Machine-learning estimates, not calculations

When P63/mmc Ti(10-10) on Aea2 Si2CN4(100) is calculated with surrogate r2SCAN+rVV10 (remark: this method failed a lab check: work of separation), the work of separation is 2.9 J/m².
When the dirhodium phosphide (111) (Fm-3m)/yttrium disilicide (10-10) (P6/mmm) interface is calculated with surrogate r2SCAN+rVV10, the work of separation is 2.7 J/m².
When Pm-3m LaB6(111) on P-3m1 PtSe2(0001) is calculated with surrogate r2SCAN+rVV10, the work of separation is 0.7 J/m².
When Fd-3m YNi2(111) on F-43m GaSb(111)A is calculated with surrogate r2SCAN+rVV10 (remark: this method failed a lab check: work of separation), the work of separation is 2.8 J/m².
When the potassium sulfide (111) (Fm-3m)/indium fluoride (01-12) (R-3c) interface is calculated with surrogate r2SCAN+rVV10, the work of separation is 0.4 J/m².
When the SrNbO<sub>3</sub> (101) (Pnma)/PdGa (100) (P2<sub>1</sub>3) interface is calculated with surrogate r2SCAN+rVV10, the work of separation is 1.9 J/m².
We ran surrogate r2SCAN+rVV10 on P6/mmm TaB2(10-12) on Fm-3m HfN(100) and found that its work of separation is 4 J/m².
We ran surrogate r2SCAN+rVV10 on the magnesium (10-11) (P6<sub>3</sub>/mmc)/tungsten carbide (10-11) (P-6m2) interface and found that its work of separation is 2.5 J/m².